At the ML-r²SCAN+rVV10 level, Pb(001)/PbO(001) (remark: this method failed a lab check) shows a work of separation of 0.30 J/m². At the ML-DFT-r2SCAN level, the (021) face of Au1 Cu3 S2 (Ibam, no. 72) (from the bulk band edges) shows an ionization potential of 5.38 eV. At the ML-r²SCAN, quasi-harmonic to first order level, Ca2 O1 Se1 Sn2 Te2 (R3̄m, no. 166) shows a mean linear thermal expansion at 300 K by r2SCAN of 20.2 10⁻⁶/K. At the ML-r²SCAN+rVV10 level, the dilute limit of In doping in Sb (R3̄m, no. 166) shows a heat of solution from its element of 0.12 eV. According to ML-DFT-r2SCAN, B10 C2 Fe2 Hf1 La5 (C2, no. 5) has an energy of formation of -0.48 eV per atom. According to ML-DFT-r2SCAN, the (001) face of In4 La5 Y1 (P4/mmm, no. 123) has a work function of 3.23 eV. According to ML-r²SCAN+rVV10 with HSE06 band edges, Cm AlGa3N4(010) [wurtzite (11-20)] on P21/c TaON(100) has a valence offset (film less substrate) of 0.06 eV. At the ML-DFT-HSE06 level, Bi3 Ca1 In3 Te10 (P2₁, no. 4) shows a predicted band gap of 1.35 eV.